Compound  Space group  Functional  Result
LaHoS$_{3}$  C222  ML-r2SCAN+rVV10, quasi-harmonic to first order  mean linear thermal expansion at 300 K by r2SCAN 10 10⁻⁶/K
NaPtPS$_{4}$  I4/mcm  ML-r2SCAN, quasi-harmonic to first order  mean linear thermal expansion at 300 K by r2SCAN 25 10⁻⁶/K
NaNb4Au2C4  I4/mmm  ML-r2SCAN  mean linear thermal expansion at 300 K 9 ppm/K
HfSn$_{3}$O$_{8}$  P2/m  ML-r2SCAN, quasi-harmonic to first order  mean linear thermal expansion at 300 K by r2SCAN 3 10⁻⁶/K
FeBe3B2  Imm2  ML-r2SCAN, quasi-harmonic to first order  mean linear thermal expansion at 300 K by r2SCAN 8 10⁻⁶/K
La3DyIn2Sn3Au2  Cmcm  ML-r2SCAN  mean linear thermal expansion at 300 K 13 ppm/K
BaCoNiAs$_{2}$  P4/nmm  ML-r2SCAN, quasi-harmonic to first order  mean linear thermal expansion at 300 K by r2SCAN 16 10⁻⁶/K
Sr$_{3}$V$_{2}$O$_{8}$  R$\bar{3}$m  ML-r2SCAN  mean linear thermal expansion at 300 K 15 ppm/K
Ni$_{2}$BRu  P$\bar{3}$m1  ML-r2SCAN  mean linear thermal expansion at 300 K 9 ppm/K
HfGeO4  I41/amd  ML-r2SCAN, quasi-harmonic to first order  mean linear thermal expansion at 300 K by r2SCAN 3 10⁻⁶/K
CaLaO$_{2}$I  P2$_{1}$/m  ML-r2SCAN, quasi-harmonic to first order  mean linear thermal expansion at 300 K by r2SCAN 13 10⁻⁶/K
GaNbC$_{2}$  Pmc2$_{1}$  ML-r2SCAN  mean linear thermal expansion at 300 K 5 ppm/K